formula	space group	method	hydrostatic charge coefficient dh (absolute value) [pC/N]
K2Mg4ZrTe4Se3	Cc	ML-r2SCAN	3.35
Cd2TeSiAs4	I-4	ML-r2SCAN+rVV10 and r2SCAN	0.16
In7GaP8	F-43m	ML-r2SCAN+rVV10 and r2SCAN	0.00
KYO2	Pna21	ML-r2SCAN	13.66
NaBO2 (sodium metaborate)	I-42d	ML-r2SCAN	0.00
In4Ti3O12	P1	ML-r2SCAN	11.34
La8MgNi3O16	P21	ML-r2SCAN+rVV10 and r2SCAN	1.47
CaCoH5	Pna21	ML-r2SCAN	2.81
LiLaMo3O8	P3m1	ML-r2SCAN+U and HSE06	0.75
CdSe (cadmium selenide)	P63mc	ML-r2SCAN+rVV10 and r2SCAN	0.35
Ba2SiSe5	Cm	ML-r2SCAN+rVV10 and r2SCAN	10.91
Sc2Si2O7 (scandium disilicate)	P43212	ML-r2SCAN	0.03